| Crystal | Symmetry | Theory | Energy gain of the FM state over the most stable alternative spin configuration [meV per magnetic atom] |
|---|---|---|---|
| La24Cu7SO48 | P1 | ML-r2SCAN+U | -1 |
| FeAg2Cd | No. 123 | ML-r2SCAN | -10 |
| Ir2Al | No. 63 | ML-r2SCAN | -3 |
| Mo4Pd3 | No. 191 | ML-r2SCAN | -2 |